| Compound | Space group | System | Method | Remark | Result |
|---|---|---|---|---|---|
| Ni₂Si(001) on a NaYS₂(0001) substrate | - | - | ML-r²SCAN+rVV10 | this method failed a lab check | W_sep 0.70 J/m^2 |
| potassium superoxide (KO₂) | C2/m | - | ML-DFT (r2SCAN) | - | G 11.0 GPa |
| amorphous SiO2/HfO2 with an oxide layer of 75% Y and 25% Be | - | - | ML-DFT (r2SCAN) | a learned potential made the glass; this method failed a lab check; the HfO2 is largely crystalline | ΔVt -0.304 V |
| CdF₂(110)/WS₂(0001) interface | - | - | ML-r²SCAN+rVV10 with HSE06 band edges | - | valence band offset E_v(CdF₂) − E_v(WS₂) -3.21 eV |
| monolayer SnS contacted by ZrTe₂ | - | - | ML-r²SCAN+rVV10 with HSE06 band edges | this method failed a lab check | n-type Schottky barrier 1.76 eV |
| monolayer HfSe₂ contacted by Sn(100) | - | - | ML-r²SCAN+rVV10 with HSE06 band edges | this method failed a lab check | n-type Schottky barrier 0.23 eV |
| ZnBe₄Se₅ | I4̄ | (112)-oriented surface | ML-r²SCAN+rVV10 | - | γ_surf 0.71 J/m^2 |
| AuRhLa₃O | P3̄m1 | - | ML-DFT (r2SCAN) | - | formation energy from the elements -1.50 eV/atom |
| Pb3SrMg2Si4O14 | Cm | - | ML-hybrid DFT (HSE06) | - | electronic part of the relative permittivity (ε_el) 3.33 |
| ZnS0.625Te0.375/Zn0.25Cd0.375Mg0.375S on ZnS(001) | - | - | ML-HSE06 + spin-orbit coupling | this method failed a lab check | conduction band offset E_c(Zn₀.₂₅Cd₀.₃₇₅Mg₀.₃₇₅S) − E_c(ZnS₀.₆₂₅Te₀.₃₇₅) -0.34 eV |
| MgBaGeS₄ | Ama2 | (110)-oriented surface | ML-DFT (r2SCAN) | - | γ_surf 0.42 J/m^2 |
| Fe₆CoBa₇F₃₄ | C2/m | - | ML-r²SCAN+U | without LO-TO splitting | highest optical phonon frequency at Γ 588 cm^-1 |
| Ni₅CoY₂ | R3m | - | ML-DFT (r2SCAN) | - | G 53 GPa |
| Pm-3m RuAl(110) on P63mc CdS(10-10) | - | - | ML-r²SCAN+rVV10 with HSE06 band edges | this method failed a lab check | n-type Schottky barrier 0.23 eV |
| GaSb(110) with a Fe overlayer | - | - | ML-DFT (r2SCAN) | - | specific interface energy γ_i 3.36 J/m^2 |
| AlZrSc₄ | P6₃/mmc | - | ML-DFT (PBEsol) | - | K_0 69 GPa |
| scandium chloride (ScCl₃) | R3̄ | - | ML-r²SCAN and r²SCAN+rVV10 | - | ε(0) 6.6 |
| melt-quenched amorphous (ZrO₂)₀.₉₀₃(SiO₂)₀.₀₇₂(Nb₂O₅)₀.₀₂₆ | - | - | ML-r²SCAN+rVV10 | a learned potential made the glass | density (d) 5.28 g/cm3 |
| Ag₃NiY₂ | Pmm2 | - | ML-DFT (r2SCAN) | - | plasma frequency 4.59 eV |
| Ni₆Mo₆B | P3̄ | - | ML-DFT (r2SCAN) | without LO-TO splitting | highest optical phonon frequency at Γ 543 cm^-1 |
| ScBiSr₂O₆ | P2₁/c | - | ML-r²SCAN+rVV10 | - | formation energy from the elements -2.75 eV/atom |
| Mo₃Fe₂O₈ | P6₃mc | O vacancy | ML-r²SCAN with HSE06 band edges | further charges may be stable | (-/0) thermodynamic transition level above the valence band edge 1.71 eV |
| InAsSb (Sb content 6.25%)/In₀.₂₅Al₀.₇₅As₀.₂₅Sb₀.₇₅ heterojunction, strained to In₀.₈₇₅Al₀.₁₂₅As (001) | - | - | ML-HSE06 + spin-orbit coupling | this method failed a lab check | valence band offset E_v(InAs₀.₉₃₇₅Sb₀.₀₆₂₅) − E_v(In₀.₂₅Al₀.₇₅As₀.₂₅Sb₀.₇₅) -0.16 eV |
| I-4 Cu2ZnSnSe4(100) on Fm-3m CaF2(111), fit 2 | - | - | ML-r²SCAN+rVV10 | this method failed a lab check | W_sep 0.19 J/m^2 |